Estimates for ideal, clean interfaces

Compound; Theory; Remark; Work of separation [J/m²]
cubic YPt₃(100) covered by CrB-type NiB(010); estimated r²SCAN+rVV10; -; 4.54
Sr(111) bonded to IrSi(011); estimated r²SCAN+rVV10; this method has passed no lab check, and failed one on pairs that react; 2.42
cubic C(111) covered by hexagonal Nb₃S₄(112̄0); estimated r²SCAN+rVV10; this method failed a lab check: work of separation; 2.38
hexagonal CaAgAs(0001) covered by rhombohedral GeSb₂Te₄(0001); estimated r²SCAN+rVV10; -; 0.58
cubic LuMg(111) covered by cubic La(100); estimated r²SCAN+rVV10; -; 1.81
cubic Cu₃Au(111) covered by cubic Co₂MnSi(111); estimated r²SCAN+rVV10; -; 3.11
HfO₂(010) (Pbca) covered by orthorhombic GeAsSe(001); estimated r²SCAN+rVV10; -; 0.53
cubic ZnS(110) covered by cubic Laves phase PrPt₂(111); estimated r²SCAN+rVV10; this method failed a lab check: work of separation; 1.69
P6/mmm BaAg5(10-10) on P21/c MoO2(10-1); estimated r²SCAN+rVV10; -; 1.47
P21/c La2SiO5(010) on P-3m1 ZrSe2(0001); estimated r²SCAN+rVV10; -; 0.38
tetragonal ZnP₂(001) covered by scheelite-type HfGeO₄(001); estimated r²SCAN+rVV10; -; 1.05
Pa-3 PdAs2(111) on R-3m Cs2O(0001); estimated r²SCAN+rVV10; this method failed a lab check: work of separation; 0.55